## Cu, isolated Ta solute atom
ML-r2SCAN results
solution enthalpy referenced to the pure solute element: 1.4 eV

## interface of In0.4375Ga0.5625As with In0.875Al0.125P, (001) orientation, at the in-plane lattice constant of GaAs
ML-HSE06+SOC results
remark: this method failed a lab check
valence band step from the second layer to the first layer: 0.6 eV